formula & space group & system & method & remark & result \\
\hline
Cu9Ga8Sb2 & P-1 & (001) surface & ML-r2SCAN & - & surface energy σ 0.4 J m⁻² \\
ReSi on amorphous SiO2 & - & - & ML-r2SCAN & a learned potential made the glass; this method failed a lab check & effective metal work function 4.3 eV \\